Estimates from a network trained on simulations for possibly hypothetical materials (not first-principles results).

KAuSe5 (space group Ibam), (101) surface by ML-r²SCAN+rVV10 → ionization energy 5.0 eV
Ce2Zn3Ge6 (space group P21/m) by ML-r²SCAN → shear modulus 45 GPa
cubic La2Zr2O7(110) on top of tetragonal Si3Ge(110) [diamond structure (100)] by ML-r²SCAN+rVV10 (remark: this method failed a lab check) → work of separation 1.1 J/m²
Sc6PdAu5 (space group Cmmm) by ML-r²SCAN → plasma frequency 5.0 eV
Al0.3125Ga0.6875As0.0625P0.9375/GaAs on In0.1875Al0.8125As(001) by ML-HSE06 + SOC (remark: this method failed a lab check) → electron barrier from the first layer into the second 0.0 eV
orthorhombic Pd3S(111) on top of tetragonal V8N(210) by ML-r²SCAN+rVV10 (remark: this method failed a lab check) → work of separation 4.8 J/m²
BiSc3O6 (space group Ia-3) by ML-r²SCAN → mean linear thermal expansion at 300 K 9 ppm/K
orthorhombic PtO2(100) deposited on tetragonal ZnF2(100), fit 3 by ML-r²SCAN+rVV10 with HSE06 band edges → valence offset (film less substrate) 2.5 eV
monolayer SnSe on HfTe2 by ML-r²SCAN+rVV10 → unrelaxed work of separation 0.3 J/m²
(101) Cd2GeS4 surface (space group I-42m) by ML-r²SCAN+rVV10 → ionization energy 6.6 eV
KSr2V4Si2N11 (space group P4bm) by ML-r²SCAN → shear modulus 58 GPa
Nb2V5W4 (space group P-1) by ML-r²SCAN → formation energy 0.0 eV per atom
NbMg on amorphous Al2O3 by ML-r²SCAN (remark: a learned potential made the glass; this method failed a lab check) → effective work function 3.4 eV
(1-20) Fe7Co4Zr surface (space group P-1) by ML-r²SCAN → work function 4.5 eV
aluminum boron silicon titanium oxide glass (Al0.35B0.24Si0.21Ti0.2O1.705) by ML-r²SCAN with HSE06's shift (remark: a learned potential made the glass; this method failed a lab check) → predicted Tauc gap 4.5 eV
a-Bi0.9Ga0.1O1.5 on top of GaN by ML-r²SCAN with hybrid band edges (remark: a learned potential made the glass; this method failed a lab check) → electron barrier 0.3 eV